PbCd6O8 [Fm-3m] by ML-DFT-r2SCAN -> hole effective mass 1.31 m_0
AlAsNiSe$_{2}$Te$_{3}$Zn [P3, No. 143] by ML-r2SCAN+rVV10 -> hole effective mass 0.73 m_0
CuGa$_{2}$HO$_{4}$ [Cmmm, No. 65] by ML-DFT-r2SCAN -> hole effective mass 3.6 m_0
AlBa$_{4}$CuSb$_{4}$ [I222, No. 23] by ML-r2SCAN+rVV10 -> hole effective mass 0.52 m_0